Machine-learning estimates, not calculations

* 4H-SiC, Pt on the C sublattice and the Cl-on-C substitution side by side: ML-HSE06 (remark: shallow levels aren't counted) distance of the +3/+2 level below the conduction band 1.94 eV
* corundum (Al2O3), Mg_Al substitution beside Fe at an Al site: ML-estimated HSE06 (remark: shallow levels aren't counted) 0/-1 transition level relative to the CBM (downward) 6.43 eV
* zinc-blende GaAs, As on Ga's site next to Nb on Ga's site: estimated HSE06 (remark: shallow levels aren't counted) +2/+1 thermodynamic level below the CBM 0.79 eV
* wurtzite ZnO (P63mc), extra, interstitial C atom next to a Li interstitial: ML-predicted HSE06 (remark: shallow levels aren't counted) depth of the +2/+1 level below the CBM 1.39 eV
* wurtzite AlN, complex of Mg at an Al site and interstitial C: ML-estimated HSE06 (remark: shallow levels aren't counted) 0/-1 transition level relative to the CBM (downward) 2.64 eV
* HfZrO4 (Pc), complex of Sc in place of one Hf atom and a W_Hf substitution, an ordered alloy: ML-predicted HSE06 (remark: shallow levels aren't counted) E_C − ε(+2/+1) 5.16 eV
* quartz-type GeO2, Ti-on-Ge substitution immediately neighbouring Te substituting for O: estimated HSE06 (remark: shallow levels aren't counted) energy of the +1/0 transition below the conduction band bottom 3.34 eV
* monoclinic ZrO2, interstitial H paired with a Na interstitial: ML-estimated HSE06 (remark: shallow levels aren't counted) +2/0 transition level relative to the CBM (downward) 1.48 eV
* rutile (TiO2), Ga-on-O substitution and a single Be interstitial side by side: estimated HSE06 (remark: shallow levels aren't counted) +1/0 transition level relative to the CBM (downward) 0.23 eV
* bixbyite In2O3, first-neighbour pair formed by N on the O sublattice and a single P atom replacing O: ML-HSE06 (remark: shallow levels aren't counted) +5/+4 thermodynamic level below the CBM 2.47 eV
* quartz (SiO2) (P3221), 1NN complex of Sn on the Si sublattice with Sr at a site normally held by Si: ML-predicted HSE06 (remark: shallow levels aren't counted) ε(-1/-2) measured down from the conduction band edge 4.3 eV
* β-Si3N4, complex of a Nb_Si substitution and a V_Si vacancy: ML-estimated HSE06 (remark: shallow levels aren't counted) E_C − ε(+1/0) 5.49 eV
* CaF2 (Fm-3m), substitutional Mg on the Ca site with Al at a site normally held by Ca as its nearest neighbour: ML-predicted HSE06 (remark: shallow levels aren't counted) CBM-referenced depth of ε(+1/0) 1.04 eV
* A-La2O3, nearest-neighbor pair of antimony at a lanthanum site and iron in place of one lanthanum atom: ML-HSE06 (remark: shallow levels aren't counted) -1/-3 level below the conduction band minimum 1.08 eV
* zircon (ZrSiO4), Zr monovacancy paired with a vanadium interstitial defect: ML-estimated HSE (remark: shallow levels aren't counted) transition level ε(+2/+1) measured down from the CBM 5.96 eV
* HfO2 (Pca21), single Hf vacancy and In substituting for Hf side by side: ML-HSE06 (remark: shallow levels aren't counted) E_C − ε(-1/-2) 4.21 eV
* zinc-blende AlAs (F-43m), complex of the F_As substitutional defect and the Al vacancy at nearest-neighbour separation: ML-predicted HSE06 (remark: shallow levels aren't counted) charge transition level (+1/0) below the conduction band minimum 1.52 eV
* wurtzite GaN (P63mc), one K atom in place of a host Ga atom as a nearest neighbour of the Mn_Ga substitutional defect: ML-predicted HSE06 (remark: shallow levels aren't counted) energy of the +1/0 transition below the conduction band bottom 2.52 eV
* CuAu-I ordered InGaAs2, complex of a C atom occupying a Ga site and Nb at a Ga site, an ordered alloy: estimated HSE06 (remark: shallow levels aren't counted) transition level below conduction band (+3/+1) 0.56 eV
* diamond, B_C-F_i pair: estimated HSE06 (remark: shallow levels aren't counted) energy of the -1/-2 transition below the conduction band bottom 3.62 eV
* cubic BN, substitutional Sr on the B sublattice beside Na in place of one B atom: ML-predicted HSE06 (remark: shallow levels aren't counted) 0/-1 transition level relative to the CBM (downward) 4 eV
* tetragonal SrTiO3 (I4/mcm), P_O substitution next to an extra, interstitial Ni atom: surrogate HSE06 (remark: shallow levels aren't counted) charge transition level (+8/+7) below the conduction band minimum 3.13 eV
* zinc-blende ZnS, complex of substitutional Cu on the Zn sublattice and Si substituting for Zn: ML-HSE06 (remark: shallow levels aren't counted) energy of the +2/+1 transition below the conduction band bottom 3.26 eV
* zinc-blende SiGe (F-43m), La at a Ge site beside Be on the Si site, an ordered alloy: surrogate HSE06 (remark: shallow levels aren't counted) 0/-1 transition level relative to the CBM (downward) 0.85 eV
* Si-I, vanadium interstitial defect adjacent to a vanadium interstitial defect: ML-HSE (remark: shallow levels aren't counted) (0/+) defect level below the bottom of the conduction band 0.41 eV